Surrogate-model predictions

4H-SiC, Be_Si-N_i complex | surrogate HSE06 | binding energy (positive if they attract) (Be_Si(-2) + N_i(0) → Be_Si–N_i(-2)): 0.95 eV
diamond cubic Si (Fd-3m), Mn_i defect and the Li interstitial side by side | ML-estimated HSE06 (remark: shallow levels aren't counted) | thermodynamic charge transition level (+1/0) from the valence band: 0.95 eV
Cu2O (Pn-3m), +5 state of As on interstitial sites, cuprite | ML-estimated HSE06 | migration barrier: 1.46 eV
rutile GeO2, complex of a Si_Ge substitution and yttrium in place of one germanium atom | estimated HSE06 | binding energy (positive if they attract) (Si_Ge(0) + Y_Ge(-1) → Si_Ge–Y_Ge(-1)): 0.12 eV